Surrogate-model predictions for materials that may not exist (not simulated directly)

With ML-PBEsol, we obtain for Al₃Sn in P6₃/mmc a bulk resistivity at room temperature of 6 uOhm cm.